None of the values below was calculated or measured; each is a machine-learned estimate of what the named method would yield. Some random noise has been added.

Result for a single Cl interstitial at the plane of contact between Zr$_2$Cu (relaxed from COD 1524981) and Si (111) (remark: an idealized interface), ML-predicted r²SCAN level, interfacial segregation energy: -2.3 eV.
For an extra N atom between lattice sites located at the SiGe (001)/Rh (fcc) boundary (remark: an idealized interface), the segregation energy per dopant atom expected from ML-predicted r²SCAN is -1.2 eV.
The segregation energy (minimum dopant energy over interface sites minus its energy within the semiconductor) obtained with ML-predicted r²SCAN for Li at an interstitial site at the interface of Yb on Si (111) (remark: an idealized interface) is -0.46 eV.
Estimated best-site segregation energy for an interface between amorphous Ta$_{0.7}$Ga$_{0.3}$O$_{2.2}$ and Si (001) containing an interstitial Pd atom (remark: an idealized interface; a learned potential made the glass) (ML-predicted r²SCAN): about -1.17 eV.
Using ML-predicted r²SCAN, we find that the interfacial dopant segregation energy for a single Au interstitial at the CoSi$_2$ (fluorite type)/Si (111) interface (remark: an idealized interface) is -0.9 eV.
